| Crystal | Space group | Case | Method | Remark | Result |
|---|---|---|---|---|---|
| Cd5SeS4 | I-4 | - | ML-GW (G0W0@HSE06) | - | estimated band gap 2.53 eV |
| Ca₂AuSn(112) | P4/mmm, tetragonal | - | ML-DFT-r2SCAN | - | work function 3.05 eV |
| amorphous Si55La28Al10Sc7 oxide | - | - | an ML model of a learned potential | - | density 3.67 g/cm³ |
| Ba₃HfS₅ | I4/mcm, tetragonal | - | ML-r²SCAN and r²SCAN+rVV10 | - | static dielectric constant 15.9 |
| NaMnSb | P4/nmm, tetragonal | - | ML-r²SCAN and HSE06 | - | static dielectric constant 12.5 |
| tetragonal V₈N(100)/chalcopyrite silver indium telluride (110) interface | - | - | ML-r²SCAN+rVV10 with HSE06 band edges | this method failed a lab check | electron barrier -0.11 eV |
| ordered Zr₃.₅Ti₀.₅Cu₇AgS₁₂(010) | P2₁/c, monoclinic | - | ML-r²SCAN+rVV10 | - | ionization energy 5.33 eV |
| hexagonal niobium nitride (101̄0)/α-CaF₂(111) interface | - | - | ML-r²SCAN+rVV10 with HSE06 band edges | this method failed a lab check | electron barrier 4.47 eV |
| CaC₅PO₃NH₆Cl₂ | P2₁/c, monoclinic | - | ML-r²SCAN+D4 | - | bulk modulus 21.2 GPa |
| Ac₆PtAg₅ | Cmmm, orthorhombic | - | ML-DFT-r2SCAN | - | estimated band gap 0.00 eV |
| Si₀.₇Lu₀.₃O₁.₃₅N₀.₃₄/gallium nitride interface | - | - | ML-r²SCAN with hybrid band edges | a learned potential made the glass; this method failed a lab check | electron barrier 2.88 eV |
| TbIrGe | Pnma, orthorhombic | - | ML-DFT-r2SCAN | - | shear modulus 67 GPa |
| Ce₆NiBi₂ | P2₁, monoclinic | - | ML-DFT-r2SCAN | - | bulk modulus 43.5 GPa |
| Si3B22C4 | Cm | interstitial B, in the growth that favours it most | ML-r²SCAN with HSE06 band edges | further charges may be stable | formation energy with Fermi level in mid gap 4.17 eV |
| Cu₃MoO₃ | P1̄, triclinic | - | ML-DFT-r2SCAN | - | shear modulus 34.4 GPa |
| Ni₅ThO₄(GaO₃)₂ | Pnma, orthorhombic | neutral missing O atom (v_O), O-rich conditions | ML-r²SCAN+U | - | formation energy 4.44 eV |
| Y₄In₃Bi₃Te₂S₁₀ | C2/m, monoclinic | - | ML-DFT-HSE06 | - | estimated band gap 0.87 eV |
| Cu3Ti4TaO12 | P1 | Ta and Cu on each other's sites, charge: 0 | ML-DFT-r2SCAN | - | energy to exchange two nearby atoms 1.90 eV |
| cubic LaPt₂(111)/tetragonal chromium dioxide (110) junction | - | - | ML-r²SCAN+rVV10 | this method failed a lab check | work of separation 4.25 J/m² |
| amorphous La54As25Al21 oxide | - | - | an ML model of a learned potential | - | density 5.13 g/cm³ |
| amorphous In10Sn8Se65Te17 | - | - | ML-r²SCAN with HSE06's shift | a learned potential made the glass; this method failed a lab check | estimated Tauc gap 0.96 eV |
| AuTi₂Pt | P4₂/nbc, tetragonal | - | ML-DFT-r2SCAN | - | formation energy -0.68 eV per atom |
| Bi₂BeV₂O₉(110) | Cmc2₁, orthorhombic | - | ML-r²SCAN+rVV10 | - | surface energy 0.78 J/m² |
| orthorhombic nickel germanide (001)/rhombohedral gallium oxide (011̄2) interface | - | - | ML-r²SCAN+rVV10 with HSE06 band edges | this method failed a lab check | electron barrier 1.04 eV |